Estimates for ideal, clean interfaces

According to ML-predicted r2SCAN+rVV10, LaFeO3(100)/cubic ZnS(100) has a work per unit area to separate the interface into two free surfaces of 1 J m-2. At the ML-predicted r2SCAN+rVV10 level, Im-3m Fe(110) on Pm-3m LuMg(111) shows a work per unit area to separate the interface into two free surfaces of 3.1 J m-2. At the ML-predicted r2SCAN+rVV10 level, Bi2O2Te(112)/BaAl2Te4(100) shows a work per unit area to separate the interface into two free surfaces of 0.3 J m-2. According to ML-predicted r2SCAN+rVV10, MgGeAs2(100)/InGaN2(100) [wurtzite (11-20)] has a work per unit area to separate the interface into two free surfaces of 1.8 J m-2.